Surrogate-model predictions

* Pm-3m BaSnO3(110) on R-3m CuAlO2(01-12): surrogate r2SCAN+rVV10 work of separation 1.6 J/m²
* P42/mnm GeO2(100) on Fm-3m PbSe(100): surrogate r2SCAN+rVV10 work of separation 0.4 J/m²
* Bi(0001)/antifluorite-type Na₂O(110) interface: surrogate r2SCAN+rVV10 (remark: this method failed a lab check: a work of adhesion's change between two substrates) work of separation 0.5 J/m²
* orthorhombic W₂C(010) on hexagonal Nb₂GaC(0001): surrogate r2SCAN+rVV10 work of separation 5.4 J/m²
* I4/mcm Ba3TiS5(001) on Fm-3m LaP(100): surrogate r2SCAN+rVV10 work of separation 0.6 J/m²
* Pm-3m Pd3Sn(111) on Fddd Ag2SO4(001): surrogate r2SCAN+rVV10 (remark: this method failed a lab check: work of separation) work of separation 1.2 J/m²
* rock-salt CdO(100) on orthorhombic Pb₃O₄(100): surrogate r2SCAN+rVV10 work of separation 0.9 J/m²
* Pu2C3-type Y₂C₃(110) on cubic InP(110): surrogate r2SCAN+rVV10 (remark: this method failed a lab check: work of separation) work of separation 1.8 J/m²
* trigonal HfS₂(0001) on rhombohedral Ca₂Pt₃O₈(0001): surrogate r2SCAN+rVV10 work of separation 0.6 J/m²
* monoclinic Sr₂Ru₃O₁₀(101̄) on CsCl-type LiTl(100): surrogate r2SCAN+rVV10 work of separation 3.2 J/m²
* monoclinic TaSe₃(101̄) on trigonal MgI₂(0001): surrogate r2SCAN+rVV10 (remark: this method failed a lab check: work of separation) work of separation 0.2 J/m²
* TiSi₂(010) [Cmcm] on body-centered tetragonal In(110): surrogate r2SCAN+rVV10 work of separation 1.9 J/m²
* hexagonal V₂AlC(0001) on trigonal HfSe₂(0001): surrogate r2SCAN+rVV10 (remark: this method failed a lab check: work of separation) work of separation 1.7 J/m²
* hexagonal LiPd(101̄1) on orthorhombic P₂O₅(100): surrogate r2SCAN+rVV10 (remark: this method failed a lab check: work of separation) work of separation 0.8 J/m²
* tetragonal Nb₄O₅(100) on cubic SrTe(100): surrogate r2SCAN+rVV10 (remark: this method failed a lab check: work of separation) work of separation 1.1 J/m²
* La(111)/Al-terminated 211 MAX-type V₂AlC(0001) interface: surrogate r2SCAN+rVV10 (remark: this method has passed no lab check, and failed one on pairs that react) work of separation 2.4 J/m²
* hexagonal LaCu₂(101̄0) on orthorhombic RbO(001): surrogate r2SCAN+rVV10 (remark: this method failed a lab check: work of separation) work of separation 0.5 J/m²
* rhombohedral Ba₂PCl(0001) on monoclinic Y₂SiO₅(111̄): surrogate r2SCAN+rVV10 work of separation 0.7 J/m²
* hexagonal WB₂(0001) on rhombohedral Sr₃P₂O₈(011̄5): surrogate r2SCAN+rVV10 (remark: this method failed a lab check: work of separation) work of separation 1.3 J/m²
* Li(110)/TiSi₂(001) (C54 type) interface: surrogate r2SCAN+rVV10 (remark: this method has passed no lab check, and failed one on pairs that react) work of separation 1.7 J/m²
* Pt(001) on Bi2O3(−101) (bismite structure): surrogate r2SCAN+rVV10 (remark: this method failed a lab check: a work of adhesion's change between two substrates) work of separation 1.3 J/m²
* α-Pt₂Si(100) on cubic Ti₂C(100): surrogate r2SCAN+rVV10 work of separation 3.4 J/m²
* orthorhombic Ir₃Si₄(100) on tetragonal FePt(001): surrogate r2SCAN+rVV10 work of separation 4.2 J/m²
* fcc Pt(111) on tetragonal Ni₂B(101): surrogate r2SCAN+rVV10 work of separation 4.4 J/m²